Approximate values from a learned model for real and hypothetical materials.

We ran ML-HSE06 with spin–orbit coupling on the In0.5625Al0.3125Ga0.125As/In0.375Al0.625As0.4375P0.5625 heterojunction on a (110) InP substrate (remark: this method failed a lab check) and found that its valence band lineup (In0.5625Al0.3125Ga0.125As measured from In0.375Al0.625As0.4375P0.5625) is 0.28 eV. We ran ML-r²SCAN on O-doped Ta at 900 K and found that its segregation free energy at grain boundaries (ΔF_seg) is -1.31 eV.